| formula | symmetry | theory | remark | result |
|---|---|---|---|---|
| SrCaGa | Pnma, orthorhombic | ML-r²SCAN | without LO-TO splitting | top optical phonon 182 cm-1 |
| Na3NbSi6Ni20Mo | P-42m | ML-r²SCAN | - | shear modulus 59 GPa |